Machine-learning estimates (not calculations)

ML-DFT-r2SCAN run on bcc Cr, dilute Ta dopant finished: solution energy E_sol (elemental solute reference) = 0.64 eV
ML-DFT-r2SCAN run on Ta (Im-3m), dilute Y dopant finished: solution energy E_sol (elemental solute reference) = 2.10 eV
ML-r2SCAN+rVV10 run on Sb (R-3m), dilute Nb dopant finished: solution energy E_sol (elemental solute reference) = 1.64 eV
ML-DFT-r2SCAN run on Ag (P63/mmc), dilute Mg dopant finished: solution energy E_sol (elemental solute reference) = -0.48 eV